Approximate values: calculated results with some random noise added.

Applied to vacancy-assisted diffusion of substitutional Ca on Ga sites in monoclinic gallium oxide (Ga2O3) (C2/m, #12, β-phase, -4 charge state) (remark: The guest and the vacancy have formal charges of one sign, so they may repel, and be kept together only by the definition; In r2SCAN a form with the empty site further from the guest, or the host further rearranged, lies up to 0.5 eV below the lowest compact form; The r2SCAN search in 90 sites also met a path whose top is at only about 1.8 eV), approximate HSE06 gives the barrier to migration in the [0 1 0] direction as 2.5 eV.
For Ta migration by the interstitial mechanism in SiGe (F-43m, ordered zinc-blende, charge +1, unpaired electrons: 2), approximate HSE06 gives the three-dimensional migration energy as 2.2 eV.
Entry for a Mn-on-Ga substitution complexed with a Be-on-Ga substitution (Mn(Ga)–Be(Ga)) in gallium nitride (GaN): approximate r2SCAN (0/1+) defect level above the top of the valence band = 0.95 eV.
Based on approximate HSE06, the (3−/1−) defect level above the top of the valence band for a vacant Zr site complexed with a P-on-Si substitution (Va(Zr)–P(Si)) in zircon-type ZrSiO4 (remark: P_Si–v_Zr can rearrange into a lower defect) is estimated at 1.23 eV.
The value we adopt for the approximate HSE06 with spin–orbit coupling conduction band discontinuity ΔE_c (positive if higher in the second layer) of the Al0.6875Ga0.3125As0.5Sb0.5/InxAl1−xAs (x = 0.5625) interface on a (001) InP substrate is about -0.47 eV.
Approximate r2SCAN puts the segregation energy at the most favorable site for Pt solute in Ir at 450 K at -0.6 eV.
The E_rel (lowest found at r = 4.45 Å, q = -1, zero at the nearest pair) obtained with approximate r2SCAN for a Sr-on-Hf substitution complexed with a F-on-O substitution (Sr(Hf)–F(O)) in monoclinic HZO (HfZrO4) (Pc, #7, modeled as an ordered alloy) is 0.52 eV.
Within the approximate r²SCAN+rVV10 with HSE06 band edges approximation, the hole Schottky barrier for a V(100) contact to single-layer MoS2 (remark: the sheet didn't stay whole; this method failed a lab check: a barrier's change between two contacts, against spectra) takes the value about 0.68 eV.
Property: E_m (3D, upper bound); system: Ru(i) migration in aluminum nitride (AlN) (+2 charge state); approximate r2SCAN value: about 3.8 eV.
